{"compound": "ScGa7N8", "space_group": "Cm", "system": "interstitial Li atom (Li_i)", "method": "an ML model of the study of a defect (r2SCAN, against HSE06's band edges)", "remark": "further charges may be stable", "defect formation energy E_f (E_F at midgap, most favorable chemical potentials) [eV]": 0.4}
{"compound": "C6H12O", "space_group": "Pc", "system": "Be on C's site", "method": "an ML model of the study of a defect (r2SCAN+rVV10, against HSE06's band edges)", "remark": "further charges may be stable", "defect formation energy E_f (E_F at midgap, most favorable chemical potentials) [eV]": 2.9}
{"compound": "Ba3Te2O9", "space_group": "P6_3/mmc", "system": "substitutional K on the Ba site (K_Ba)", "method": "an ML model of the study of a defect (r2SCAN, against HSE06's band edges, with one trapped carrier's self-interaction removed)", "remark": "further charges may be stable", "defect formation energy E_f (E_F at midgap, most favorable chemical potentials) [eV]": 0.4}
{"compound": "KTaO3", "space_group": "C2/m", "system": "interstitial O, in the growth that favours it most", "method": "ML-r2SCAN with HSE06 band edges", "remark": "further charges may be stable", "formation energy (E_F = E_g/2) [eV]": 1.6}
{"compound": "C18H32N4O4", "space_group": "P-1", "system": "substitutional Cr on the H site (Cr_H), in the growth environment that most promotes this defect", "method": "ML-r2SCAN with HSE06 band edges", "remark": "further charges may be stable", "formation energy (E_F = E_g/2) [eV]": 4.1}
{"compound": "SrGa(BO3)F2", "space_group": "P-62c", "system": "substitutional Y on the Ga site (Y_Ga), in the growth environment that most promotes this defect", "method": "ML-r2SCAN with HSE06 band edges", "remark": "further charges may be stable", "formation energy (E_F = E_g/2) [eV]": 1.5}
{"compound": "LaMg3Bi3", "space_group": "R-3", "system": "substitutional Al on the Mg site (Al_Mg), in the growth environment that most promotes this defect", "method": "ML-r2SCAN+rVV10 with HSE06 band edges", "remark": "further charges may be stable", "formation energy (E_F = E_g/2) [eV]": 0.6}
{"compound": "BiSbSe3", "space_group": "Pnma", "system": "Tb on Bi's site, in the growth that favours it most", "method": "ML-r2SCAN+rVV10 with HSE06 band edges", "remark": "further charges may be stable", "formation energy (E_F = E_g/2) [eV]": 0.3}